Source of all values: a machine-learned model estimating the named method's output, not calculations or measurements. Some random noise has been added.

System: SiGe with a vacancy on the Si sublattice sitting right next to Ag on the Ge sublattice; functional: surrogate HSE06; complex binding energy (sum of the two neutral formation energies minus that of the neutral pair): 1.9 eV.
In surrogate HSE06, the binding energy (separated minus paired, all defects neutral) associated with a vacant Se site next to the Ag adatom in monolayer WSe2 is about 2.2 eV.
Checked the surrogate HSE06 binding energy (energy released when two neutral defects form a neutral pair) for W on the Ge sublattice adjacent to one Al atom in an interstitial position in Ge (Fd-3m) and got 2.2 eV.
Method: surrogate HSE06; property: pair binding strength (energy by which the neutral pair lies below its separate neutral constituents); structure: the nearest-neighbour pair of In occupying one Zn site and a single Zn vacancy in ZnS (F-43m); value: 3.66 eV.
The entry for the Mo-on-W substitution immediately neighbouring a single Si atom replacing S in monolayer WS2 records the surrogate HSE06 binding energy (separated minus paired, all defects neutral) as 1.1 eV.
Result for Na on a host lattice site and a single In atom replacing Ge on neighbouring sites in germanium, surrogate HSE06 level, binding energy (separated minus paired, all defects neutral): 0.7 eV.
When the In(101)/VSi-ended A15-type V3Si(001) boundary decorated with an amount of O equivalent to 1.17 ML (remark: not checked against measurements) is treated with surrogate r2SCAN, the relaxed film-substrate work of separation is about 0.6 J/m².
The predicted interface segregation energy (lowest-energy interface site minus semiconductor bulk site) for VGe2 on Si(111) with a single B interstitial at the interface (remark: an idealized interface), using surrogate r2SCAN, is -3.3 eV.
As for an interstitial Zn atom at the buried interface of YRh5-covered Ge(111) (remark: an idealized interface), the interface segregation energy with surrogate r2SCAN comes out at -1.9 eV.
Surrogate r2SCAN+rVV10 | the Cu(111)/Ti2N(111) (anti-rutile structure) interface after the addition of Cl impurities at 3.1e14 cm⁻² (remark: this method has passed no lab check, and failed one on pairs that react) | impurity-modified work of separation | 0.8 J/m2
Surrogate r2SCAN relaxed work of separation for the Ir(111)/rutile-type OsO2(110) interface after the addition of a sheet density of 1.2e15 Cl atoms per cm² (remark: not checked against measurements): 1.35 J/m2.
Within the surrogate r2SCAN+rVV10 approximation, the relaxed interfacial work of separation for Si3N4(0001) (α-silicon nitride structure) coated with Rh(111), with 5.8e14 F atoms per square centimetre at the boundary (remark: this method failed its lab check) takes the value 0.27 J/m².
Entry for the Sn(100)/LaGaO3(120) (orthorhombic perovskite structure) stack with S at an areal density of 4.1 nm^-2 between the layers (remark: this method failed a lab check: a work of adhesion's change between two substrates): surrogate r2SCAN+rVV10 interfacial work of separation = 0.8 J/m².
